Machine-learning estimates, not calculations

When N substituting for O next to Zn on the Zr site in HfZrO4 [Pc] (an ordered alloy) is calculated with ML-predicted HSE06, the energy gain upon N_O(+3) + Zn_Zr(-1) → N_O–Zn_Zr(+2) is 3.07 eV.
We ran ML-estimated HSE06 on a Fe_Al substitution next to a Co_i interstitial in alpha-Al2O3 [R-3c] and found that its binding energy with pair and constituents neutral is 3.67 eV.
When the nearest-neighbour configuration of the Li interstitial and one Hf atom in place of a host Al atom in wurtzite AlN [P63mc] is calculated with ML-HSE06 (remark: shallow levels aren't counted), the 0/-1 thermodynamic level below the CBM is 0.37 eV.
We ran ML-estimated HSE06 on the nearest-neighbour pair of the Ba-on-Si substitution and a vacancy on the Si sublattice in α-quartz SiO2 and found that its binding energy of the complex formed via Ba_Si(-2) + v_Si(-4) → Ba_Si–v_Si(-6) is -1.53 eV.
We ran ML-HSE06 on interstitial Cr beside substitutional O on the N sublattice in wurtzite GaN and found that its equilibrium binding energy at mid-gap is -0.58 eV.
When a tungsten atom occupying a germanium site paired with a missing oxygen atom in argutite (GeO2) is calculated with estimated HSE06, the binding energy (attraction positive) for W_Ge(+2) + v_O(0) → W_Ge–v_O(+2) is 1.07 eV.
When the +1 state of N_i in GaP [F-43m] (zinc-blende) is calculated with estimated r2SCAN, the migration barrier is 1.46 eV.
When Pd migration by the interstitial mechanism in C [Fd-3m] (diamond-cubic, charge +2) is calculated with ML-r2SCAN, the energy barrier for diffusion (excluding formation) is 3.54 eV.
When the Cu_Hf-Na_Hf complex in monoclinic HfO2 is calculated with ML-HSE06 (remark: shallow levels aren't counted), the energy of the +1/0 transition above the valence band top is 0.51 eV.
We ran surrogate HSE06 on the As_La-Ni_i complex in hexagonal La2O3 and found that its equilibrium binding energy at the conduction band's bottom is 1.06 eV.
We ran surrogate HSE06 on indium in place of one gallium atom paired with a Sn_Ga substitution in ZB GaAs and found that its binding energy (positive if they attract) (between neutral defects) is -0.02 eV.
We ran surrogate HSE06 on Ta replacing an In atom beside a Hf atom occupying a Ga site in InGaZnO4 [P2/m] (an ordered alloy) and found that its complex binding energy, Hf_Ga(+1) + Ta_In(+2) → Hf_Ga–Ta_In(+3) is -0.32 eV.
We ran ML-estimated HSE06 on As on the Zn site paired with S on the O site in B4 ZnO and found that its complex binding energy for total charge +3 is -0.01 eV.
When B on Ti's site next to La on Sr's site in antiferrodistortive SrTiO3 is calculated with estimated HSE06 (remark: shallow levels aren't counted), the transition level above valence band (+1/0) is 0.59 eV.
We ran ML-predicted HSE06 on a Ga_Mg substitution next to scandium on the magnesium site in B1 MgO and found that its binding energy evaluated at the valence band's top is -0.41 eV.
When a single Nb atom replacing In and the Sb_In substitutional defect side by side in zinc-blende InP is calculated with ML-HSE06 (remark: shallow levels aren't counted), the +2/+1 charge-state transition energy above the VBM is 0.92 eV.
When Sn_Si–V_Si pair, q = +1 in SiC [P63mc] (4H) is calculated with ML-HSE06, the diffusion barrier is 6.93 eV.
We ran surrogate HSE06 on a nearest-neighbor pair of W on the B site and Ti on the B site in cubic BN (remark: shallow levels aren't counted) and found that its ε(0/-1) referenced to the valence band edge is 4.88 eV.
When the +1 state of the interstitial Ru atom in In2O3 [Ia-3] (bixbyite) is calculated with estimated HSE06, the rate-limiting migration barrier is 1.32 eV.
When the Cl_O-V_O pair in the +3 charge state in Sc2O3 (bixbyite) is calculated with ML-predicted HSE06, the diffusion barrier is 1.69 eV.
When the first-neighbour pair formed by a single Ta atom replacing Si and a single C atom replacing Si in β-Si3N4 is calculated with ML-estimated HSE06, the pair binding energy (C_Si(-2) + Ta_Si(0) → C_Si–Ta_Si(-2)) is 2.16 eV.
When the oxygen vacancy next to an extra, interstitial fluorine atom in monoclinic ZrO2 is calculated with surrogate HSE06, the pair binding energy for a Fermi level at the conduction band's bottom is 0.51 eV.
When the 1NN complex of the Ca_Ga substitutional defect with La on the Ga sublattice in beta-Ga2O3 is calculated with ML-predicted HSE06, the binding energy when E_F lies at mid-gap is 0.04 eV.
We ran ML-r2SCAN on interstitial Br atoms in charge state -1 in rhombohedral LiTaO3 and found that its rate-limiting migration barrier is 1.14 eV.